Wherever a method is named below, the value is a machine-learned estimate of what it would give, not a calculation or measurement. Some random noise has been added.

The ML-estimated r2SCAN+rVV10 data give the relaxed separation work (lower of the values for leaving the impurity on the film or on the substrate) for the Ag(111)/α-MoB-type WB(112) interface after the addition of Cl impurities at 4.3e14 cm⁻² (remark: this method has passed no lab check, and failed one on pairs that react) as 0.7 J/m².
Evaluating the neutral-pair binding energy for an extra Pt atom between lattice sites and F on the O sublattice on neighbouring sites in BeO (P63mc) with ML-estimated HSE06 gives about 1.38 eV.
ML-estimated r2SCAN puts the best-site segregation energy (interface minus semiconductor interior) for Ni at an interstitial site at the Si(001) face beneath a layer of La5Si3 (remark: an idealized interface) at -1.38 eV.
If ML-estimated HSE06 is used for a vacancy whose nearest neighbours include three Te in Si with an extra Co atom between lattice sites attached, the resulting interstitial detachment energy (cost of moving the added interstitial far from the cluster, all species neutral) is 1.6 eV.
Using ML-estimated r2SCAN+rVV10, we find that the impurity-modified work of separation for the Ni(111)-on-RuO2(100) (rutile structure) interface carrying 9.0 atoms of Cl per square nanometre (remark: this method has passed no lab check, and failed one on pairs that react) is about 0.7 J/m².
The ML-estimated HSE06 defect-pair binding energy (all species neutral, positive for attraction) for a single Sb atom replacing In next to the Si_In substitutional defect in In2O3 is about -0.44 eV.
Based on ML-estimated HSE06, the binding energy for Si on the S sublattice directly beside substitutional Te on the S site in monolayer MoS2 (remark: all defects neutral) is estimated at 0.3 eV.
Method: ML-estimated HSE06; property: binding energy (cost of moving the two defects far apart, all species neutral); structure: substitutional Sn on the C site and Hf on the C sublattice in adjacent positions in the C lattice; value: -0.51 eV.
We consider the Cu(111)/RuO2(100) (rutile structure) interface with N at 1/3 monolayer coverage (remark: this method has passed no lab check, and failed one on pairs that react), for which the ML-estimated r2SCAN+rVV10 relaxed work of separation is 1.65 J/m².
The entry for the Os(0001)/ZrO2-ended BaZrO3(001) (cubic perovskite structure) junction incorporating S at 3/4 monolayer coverage (remark: this method failed a lab check: a work of adhesion's change between two substrates) records the ML-estimated r2SCAN+rVV10 relaxed separation energy per unit area as about 0.4 J/m2.
Modelling a single Ga atom replacing Si where NiZn (relaxed from COD 1538139) meets Si(001) (remark: an idealized interface) with ML-estimated r2SCAN, one finds that the interfacial segregation energy is about -1.0 eV.
The ML-estimated HSE06 total binding energy (neutral cluster relative to all its separate neutral parts, positive if bound) for a vacancy whose nearest neighbours include two As and one B in germanium is about 3.4 eV.
Within ML-estimated HSE06, the binding energy (neutral pair relative to its separate neutral parts, positive if bound) for a complex of Co substituting for Si and one Co atom in place of a host Si atom at nearest-neighbour separation in silicon comes to 0.8 eV.
The interstitial trapping energy (energy before capture minus energy after, neutral charge states throughout) for one Fe atom in an interstitial position bound to a monovacancy with three Mg substituted in its first shell in silicon, according to ML-estimated HSE06, is 2.4 eV.
ML-estimated r2SCAN puts the minimum segregation energy (interface minus semiconductor interior, at the most favourable site) for Nb on Si(001) with substitutional Zn on the Si site at the interface (remark: an idealized interface) at -2.4 eV.
